ML-r²SCAN with HSE06's shift predicts that non-crystalline Te-Mg (38 at.% Mg, balance Te) (remark: a learned potential made the glass; this method failed a lab check) has a predicted Tauc gap of 1.9 eV.
ML-r²SCAN with HSE06's shift predicts that amorphous Hf62Al23Ti15 oxide (remark: a learned potential made the glass; this method failed a lab check) has a predicted Tauc gap of 4.3 eV.